{"compound": "(201)-oriented tetragonal Mg2Y3 surface", "space_group": "P4/mbm, #127", "method": "an ML model of the study of adsorption in HSE06 (starting from r2SCAN's structures)", "adsorption energy of N by HSE06 [eV]": -2.95}
{"compound": "YPd5Si", "space_group": "P4/mmm", "system": "(112) surface", "method": "ML-RPBE", "adsorption energy of H by RPBE [eV]": -0.54}
{"compound": "NaCd2GaS4", "space_group": "I-42m", "system": "(101) surface", "method": "an ML model of the study of adsorption in HSE06 (starting from r2SCAN's structures)", "adsorption energy of CO by HSE06 [eV]": -0.30}
{"compound": "(013)-oriented monoclinic YHf7Si8Mo7O surface", "space_group": "Pm, #6", "method": "ML-RPBE", "adsorption energy of O by RPBE [eV]": -2.24}
{"compound": "rhombohedral ReCl3 (rhenium(III) chloride)", "space_group": "R-3m, #166", "system": "(0001) facet", "method": "ML-RPBE", "adsorption energy of O by RPBE [eV]": 2.36}
{"compound": "Ni3In", "space_group": "Pm-3m", "system": "(111) surface", "method": "ML-RPBE", "adsorption energy of N by RPBE [eV]": -0.01}
{"compound": "(201)-oriented orthorhombic Cr3ScC4 surface", "space_group": "Cmmm, #65", "method": "ML-r2SCAN", "adsorption energy of H by r2SCAN [eV]": -0.59}
{"compound": "(100)-oriented orthorhombic TiSnO4 surface", "space_group": "Cmmm, #65", "method": "an ML model of the study of adsorption in HSE06 (starting from r2SCAN's structures)", "adsorption energy of CO by HSE06 [eV]": -0.52}
{"compound": "CoNbTe2", "space_group": "P21/c", "system": "(102) surface", "method": "an ML model of the study of adsorption in HSE06 (starting from r2SCAN's structures)", "adsorption energy of C by HSE06 [eV]": 3.85}
{"compound": "Cu10Zr3", "space_group": "P63/m", "system": "(10-10) surface", "method": "ML-r2SCAN", "adsorption energy of O by r2SCAN [eV]": -2.61}
{"compound": "tetragonal SeO2 (selenium(IV) oxide)", "space_group": "P42/mnm, #136", "system": "(110) facet", "method": "an ML model of the study of adsorption in HSE06+D4 (starting from r2SCAN's structures)", "adsorption energy of NH3 by HSE06+D4 [eV]": -1.15}
{"compound": "(133)-oriented monoclinic Hf2ScNaS6 surface", "space_group": "C2/m, #12", "method": "an ML model of the study of adsorption in HSE06+D4 (starting from r2SCAN+rVV10's structures)", "adsorption energy of S by HSE06+D4 [eV]": 0.24}
{"compound": "(111)-oriented orthorhombic MnLuGe2 surface", "space_group": "Cmmm, #65", "method": "ML-RPBE", "adsorption energy of Cl by RPBE [eV]": -1.75}
{"compound": "(11-20)-oriented rhombohedral Al4CdSb4Se surface", "space_group": "R3m, #160", "method": "ML-RPBE", "adsorption energy of CO by RPBE [eV]": -0.42}
{"compound": "(100)-oriented cubic GeAsPo surface", "space_group": "P213, #198", "method": "ML-RPBE", "adsorption energy of H by RPBE [eV]": 0.10}
{"compound": "Mg5Pt4Ga", "space_group": "P4/mmm", "system": "(101) surface", "method": "an ML model of the study of adsorption in HSE06+D4 (starting from r2SCAN's structures)", "adsorption energy of Cl by HSE06+D4 [eV]": -1.94}
{"compound": "(301)-oriented tetragonal Cu4Y surface", "space_group": "I4/mmm, #139", "method": "an ML model of the study of adsorption in HSE06 (starting from r2SCAN's structures)", "adsorption energy of COOH by HSE06 [eV]": -1.73}
{"compound": "(001)-oriented tetragonal PdNb surface", "space_group": "P4/nmm, #129", "method": "ML-RPBE", "adsorption energy of CO by RPBE [eV]": -0.84}
{"compound": "(001)-oriented triclinic Mo7RhSe16 surface", "space_group": "P1, #1", "method": "ML-RPBE", "adsorption energy of Cl by RPBE [eV]": 0.35}
{"compound": "(001)-oriented tetragonal NbHf4N4 surface", "space_group": "I4/m, #87", "method": "ML-RPBE", "adsorption energy of S by RPBE [eV]": -3.01}
{"compound": "(100)-oriented tetragonal Zr2HfLa2 surface", "space_group": "I4/mmm, #139", "method": "ML-BEEF-vdW, on RPBE's structures", "adsorption energy of N by BEEF-vdW [eV]": -2.90}
{"compound": "(001)-oriented tetragonal IrNiScSi3 surface", "space_group": "I4/mmm, #139", "method": "an ML model of the study of adsorption in HSE06 (starting from r2SCAN+rVV10's structures)", "adsorption energy of S by HSE06 [eV]": -1.88}
{"compound": "Ga2SbAs", "space_group": "Pna21", "system": "(100) surface", "method": "ML-RPBE", "adsorption energy of H by RPBE [eV]": 0.69}
{"compound": "(130)-oriented orthorhombic Ta3SiC surface", "space_group": "Cmcm, #63", "method": "ML-r2SCAN", "adsorption energy of NH2 by r2SCAN [eV]": -1.16}
{"compound": "SrSnO3", "space_group": "R-3", "system": "(2-1-13) surface", "method": "an ML model of the study of adsorption in HSE06 (starting from r2SCAN+rVV10's structures)", "adsorption energy of H by HSE06 [eV]": -0.15}
{"compound": "(010)-oriented monoclinic Cd2ZnTe3 surface", "space_group": "Cc, #9", "method": "ML-RPBE", "adsorption energy of N by RPBE [eV]": 2.54}
{"compound": "(010)-oriented orthorhombic ZnMn2La surface", "space_group": "Cmcm, #63", "method": "ML-RPBE", "adsorption energy of OH by RPBE [eV]": -1.65}
{"compound": "Ca4Te3", "space_group": "I-43d", "system": "(211) surface", "method": "an ML model of the study of adsorption in HSE06 (starting from r2SCAN's structures)", "adsorption energy of N by HSE06 [eV]": -1.53}
{"compound": "(111)-oriented cubic GaPtSi surface", "space_group": "F-43m, #216", "method": "ML-RPBE", "adsorption energy of H by RPBE [eV]": -0.17}
{"compound": "(110)-oriented cubic Mn4Np4SrRa7O24 surface", "space_group": "Fm-3m, #225", "method": "an ML model of the study of adsorption in HSE06 (starting from r2SCAN's structures)", "adsorption energy of NH3 by HSE06 [eV]": -1.02}
{"compound": "(001)-oriented tetragonal Al5NiHf surface", "space_group": "P4/mmm, #123", "method": "ML-r2SCAN", "adsorption energy of F by r2SCAN [eV]": -1.75}
{"compound": "Bi3NiGe", "space_group": "P213", "system": "(110) surface", "method": "ML-RPBE", "adsorption energy of CH3 by RPBE [eV]": 1.03}